# ML estimates for real and hypothetical materials (not first-principles results)

With ML-r2SCAN+rVV10 with HSE06 band edges, we obtain for TaC (100)/single-layer antimonene (remark: this method failed a lab check) an electron barrier of 0.45 eV.

With ML-r2SCAN+rVV10 with HSE06 band edges, we obtain for monolayer PtSe2 on Sb(01-12) (remark: this method failed a lab check) an electron barrier of 0.59 eV.

Calculations on monolayer WSe2 on Au(110) with ML-r2SCAN+rVV10 with HSE06 band edges (remark: this method failed a lab check) yield an electron barrier of 0.72 eV.

Calculations on Bi (01-12)/single-layer Sb$_{2}$Te$_{3}$ with ML-r2SCAN+rVV10 with HSE06 band edges (remark: this method failed a lab check) yield an electron barrier of -0.15 eV.

Calculations on Pb (111)/single-layer WSi$_{2}$N$_{4}$ with ML-r2SCAN+rVV10 with HSE06 band edges (remark: this method failed a lab check) yield an electron barrier of 0.64 eV.

Calculations on monolayer α-In2Se3 (octahedral In down) on Ag(100) with ML-r2SCAN+rVV10 with HSE06 band edges (remark: this method failed a lab check) yield an electron barrier of -0.55 eV.

Calculations on Bi (0001)/single-layer h-BN with ML-r2SCAN+rVV10 with HSE06 band edges (remark: this method failed a lab check) yield an electron barrier of 2.83 eV.

With ML-r2SCAN+rVV10 with HSE06 band edges, we obtain for NiSi$_{2}$ (111)/single-layer GeS (remark: this method failed a lab check) an electron barrier of 1.12 eV.

Calculations on Zn (0001)/single-layer WSe$_{2}$ with ML-r2SCAN+rVV10 with HSE06 band edges (remark: this method failed a lab check) yield an electron barrier of 0.72 eV.

With ML-r2SCAN+rVV10 with HSE06 band edges, we obtain for As (01-12)/single-layer h-BN (remark: this method failed a lab check) an electron barrier of 3.27 eV.

With ML-r2SCAN+rVV10 with HSE06 band edges, we obtain for Al (110)/single-layer GeS (remark: this method failed a lab check) an electron barrier of 0.88 eV.

Calculations on monolayer ZrS2 on NbSe2 with ML-r2SCAN+rVV10 with HSE06 band edges (remark: this method failed a lab check) yield an electron barrier of 0.69 eV.

With ML-r2SCAN+rVV10 with HSE06 band edges, we obtain for NiTe$_{2}$/single-layer InSe (remark: this method failed a lab check) an electron barrier of 0.55 eV.

With ML-r2SCAN+rVV10 with HSE06 band edges, we obtain for monolayer GaS on WSi2(110) (remark: this method failed a lab check) an electron barrier of 0.59 eV.

Calculations on monolayer phosphorene on Co(10-10) with ML-r2SCAN+rVV10 with HSE06 band edges (remark: this method failed a lab check) yield an electron barrier of 0.61 eV.

Calculations on TiN (100)/single-layer WSSe (S side down) with ML-r2SCAN+rVV10 with HSE06 band edges (remark: this method failed a lab check) yield an electron barrier of 0.13 eV.